Estimated by a model fitted to DFT

4H-SiC [P63mc], Al_Si-Zr_C pair; ML-HSE06; binding energy (positive if they attract) (Al_Si(0) + Zr_C(+3) → Al_Si–Zr_C(+3)) 1.71 eV
2H-AlN, complex of Fe in place of one Al atom and a N_i interstitial; ML-HSE06; fixed-charge binding energy for Fe_Al(0) + N_i(0) → Fe_Al–N_i(0) 1.14 eV
anatase TiO2 [I41/amd], Sc_Ti substitution paired with a H interstitial; surrogate HSE06; binding energy of the pair in charge state +1 0.04 eV
hexagonal La2O3, C at a site normally held by La paired with the C_La substitutional defect at nearest-neighbour distance; ML-estimated HSE06; binding energy (positive if they attract) (C_La(+2) + C_La(+2) → C_La–C_La(+4)) 1.23 eV
CuAu-I ordered InGaAs2, V_In vacancy beside lutetium substituting for gallium, an ordered alloy; ML-predicted HSE06; binding energy (attraction positive) for Lu_Ga(0) + v_In(-1) → Lu_Ga–v_In(-1) 0.38 eV
wurtzite GaN, single Ca atom replacing Ga directly beside C at a site normally held by Ga; estimated HSE06; binding energy (positive if they attract) (C_Ga(+1) + Ca_Ga(-1) → C_Ga–Ca_Ga(0)) 1.17 eV
β-Ga2O3 [C2/m], Cl on O's site next to Mo on Ga's site; ML-HSE06; complex binding energy, Cl_O(+1) + Mo_Ga(0) → Cl_O–Mo_Ga(+1) 0.02 eV
diamond, nearest-neighbor pair of K at a C site and Cl on the C site; estimated HSE06; E_B (neutral) 7.51 eV
ZB GaAs, Sn on Ga's site next to Ta on Ga's site; ML-estimated HSE06; binding energy of the pair in charge state +2 -0.23 eV
zinc-blende GaSb, B in place of one Ga atom paired with Ga on the Sb site; surrogate HSE06; binding energy (positive if they attract) (B_Ga(0) + Ga_Sb(0) → B_Ga–Ga_Sb(0)) 0.16 eV
monoclinic ZrO2, C at an O site paired with a Sn_Zr substitution; ML-HSE06; energy gain upon C_O(-2) + Sn_Zr(0) → C_O–Sn_Zr(-2) 0.89 eV
romarchite (SnO), Sr on Sn's site next to interstitial Cr; ML-predicted HSE06; binding energy (Fermi level at mid-gap) 0.18 eV